Machine-learning estimates, not calculations

formula  space group  case  method  remark  result
HfO2  Pca21  migration of interstitial manganese, polar orthorhombic, charge +2  ML-predicted r2SCAN  -  migration energy 2.83 eV
3C-SiC  -  complex of one Sr atom in place of a host C atom and Be at a site normally held by Si at nearest-neighbour separation  ML-HSE06  shallow levels aren't counted  0/-1 charge-state transition energy above the VBM 1.91 eV
Al2O3  R-3c  Ni_int with charge +3, corundum  surrogate HSE06  -  diffusion barrier 3.2 eV
β-Ga2O3  -  interstitial C next to interstitial Cr  estimated HSE06  -  binding energy (positive if they attract) (C_i(0) + Cr_i(+1) → C_i–Cr_i(+1)) 0.87 eV
alpha-quartz SiO2  P3221  one As atom in place of a host Si atom directly beside Ca substituting for Si  ML-predicted HSE06  -  binding energy (positive if they attract) (As_Si(+1) + Ca_Si(-1) → As_Si–Ca_Si(0)) 1.81 eV
wurtzite GaN  -  Sn on Ga's site next to Y on Ga's site  ML-estimated HSE06  -  binding energy for E_F pinned at mid-gap -0.03 eV
zinc-blende GaAs  -  Y on Ga's site next to interstitial Co  estimated HSE06  -  energy gain upon Y_Ga(0) + Co_i(+1) → Y_Ga–Co_i(+1) 0.15 eV
molybdenite (MoS2)  P63/mmc  O on S's site next to interstitial Cr  surrogate HSE06  shallow levels aren't counted  ε(+1/0) − E_V 1.28 eV
monoclinic ZrO2  -  substitutional Y on the Zr site immediately neighbouring substitutional Mo on the Zr site  ML-estimated HSE06  -  binding energy with the Fermi level at mid-gap 0.55 eV
bixbyite In2O3  -  C_O-Cl_O complex  ML-estimated HSE06  shallow levels aren't counted  ε(+1/0) referenced to the valence band edge 2.56 eV